# Predictions of a model fitted to DFT (not calculations)

In3Mg2S8V (space group R-3m, rhombohedral)
functional: ML-HSE06
refractive index: 2.37

O6RhTlY2 (space group P21/c, monoclinic)
functional: ML-HSE06
refractive index: 2.37

HfMn2O8W (space group C2221, orthorhombic)
functional: ML-r²SCAN+U and HSE06
refractive index: 2.27

Sn2Pb8Se5S5 (space group R-3m)
functional: ML-r2SCAN
refractive index: 4.21